Formula  Space group  Case  Functional  Remark  Result
DyPtB2  Pnma  (001)-oriented surface  ML-DFT (r2SCAN)  -  vacuum work function 3.87 eV
Mn6CN  R-3  -  ML-DFT (r2SCAN)  -  electron-phonon resistivity at 300 K 85 uOhm cm
Ti alloyed with Cr (T = 850 K)  -  -  ML-DFT (r2SCAN)  -  free energy of grain boundary segregation -0.19 eV
Al0.3125Ga0.6875P0.8125Sb0.1875/AlAs heterojunction, pseudomorphic on AlAs(001)  -  -  ML-HSE06+SOC  this method failed a lab check  hole barrier from the first layer into the second layer 0.45 eV
Co4Tc4Ga  C2/m  -  ML-DFT (r2SCAN)  -  enthalpy of formation 0.04 eV/atom
In0.625Al0.25Ga0.125As/InxAl1−xAs (x = 0.5625) heterojunction, pseudomorphic on InP(001)  -  -  ML-HSE06+SOC  this method failed a lab check  hole barrier from the first layer into the second layer 0.12 eV
InxGa1−xAs (x = 0.6875)/InxAl1−xAs (x = 0.5) heterojunction, pseudomorphic on InAs(110)  -  -  ML-HSE06+SOC  this method failed a lab check  electron barrier from the first layer into the second layer 0.53 eV
V2Mn21B6  Fm-3m  -  ML-DFT (r2SCAN)  -  orientation-averaged linear expansion coefficient α(300 K) 12.3 ppm/°C
PbTiO3/La0.5Bi0.5Al0.25Sc0.75O3 heterojunction, pseudomorphic on La0.5Bi0.5Ga0.75Sc0.25O3(001)  -  -  an ML model of a dielectric-dependent hybrid+SOC  this method failed a lab check  electron barrier from the first layer into the second layer 1.08 eV
P21/c MoO2(010) on P-4m2 Si3Ge(210) [diamond structure (310)], fit 4  -  -  ML-r²SCAN+rVV10 with HSE06 band edges  this method failed a lab check  n-type barrier height 0.48 eV
NaYGe  P-62m  -  ML-DFT (r2SCAN)  -  K_0 53 GPa
Nb2Co8Al  C2/m  -  ML-DFT (r2SCAN)  -  estimated E_g 0.00 eV
Cu alloyed with Te (T = 550 K)  -  -  ML-DFT (r2SCAN)  -  free energy of grain boundary segregation -0.95 eV
KCdRuCl6  P2/c  -  ML-r²SCAN+rVV10  -  electron effective mass m* 20.6 m0
Ta2AlC/GaAs(110) metal-semiconductor junction  -  -  ML-r²SCAN with HSE06 band edges  this method failed a lab check  n-type barrier height 0.28 eV
SrZn2Ge2Rh  I4mm  (101)-oriented surface  ML-DFT (r2SCAN)  -  energy of hydrogen adsorption with the regularized-restored SCAN (r²SCAN) functional -0.39 eV